Approximate values from a learned model for possibly hypothetical materials

We ran ML-DFT (r2SCAN) on Sc6ZnAs2 (space group #189) and found that its shear modulus is 51 GPa.